Na3TaS4 (P-43m); ML-r²SCAN+rVV10; splitting between the lowest and second-lowest conduction bands: 0.02 eV
monoclinic NaLuMo2O8 (C2/c); ML-r²SCAN; splitting between the lowest and second-lowest conduction bands: 0.03 eV
monoclinic Cs2HPO4 (P2_1); ML-r²SCAN; splitting between the lowest and second-lowest conduction bands: 1.04 eV
monoclinic CaSiAs2 (C2/c); ML-r²SCAN; splitting between the lowest and second-lowest conduction bands: 0.07 eV
Ce2(CN2)N2 (I4/mmm); ML-r²SCAN; splitting between the lowest and second-lowest conduction bands: 0.04 eV
triclinic TiNbO3(PO4) (P1); ML-r²SCAN; splitting between the lowest and second-lowest conduction bands: 0.11 eV
cubic Rb2NaScI6 (Fm-3m); ML-r²SCAN+rVV10; splitting between the lowest and second-lowest conduction bands: 0.00 eV
monoclinic C14H14Br2O4Pb (P2/c); ML-r²SCAN+rVV10; splitting between the lowest and second-lowest conduction bands: 0.01 eV